Machine-learning estimates, not calculations

Q: What does estimated HSE06 give for a single In atom replacing Sc in the first coordination shell of substitutional Zr on the Sc site in bixbyite Sc2O3?
A: The energy released by the reaction In_Sc(0) + Zr_Sc(-1) → In_Sc–Zr_Sc(-1) is 0.31 eV.